crystal & space group & theory & result \\
\hline
LiLuMo3O8 & P63mc & ML-HSE & predicted minimum direct energy gap 2.41 eV \\
Y$_{3}$TaO$_{7}$(010) with an orthorhombic BaTiO$_{3}$(010) overlayer, fit 2 & - & ML-r2SCAN+rVV10 & minimum interfacial distance 1.98 angstrom \\